Rough figures, taken from calculations and perturbed at random

{"formula": "wurtzite GaN", "case": "Ca_Ga–Ga_i", "xc": "approximate HSE06", "E_bind for Ca_Ga⁻ + Ga_i⁺ → (Ca_Ga–Ga_i)⁰ (energy released on pairing) [eV]": 0.72}